Estimates for ideal, clean interfaces

- NbIr3(111) [Pm-3m] on Al4CO4(010) [Cmc21]: ML-r2SCAN+rVV10 (remark: this method failed a lab check: work of separation) work of separation 1.59 J/m^2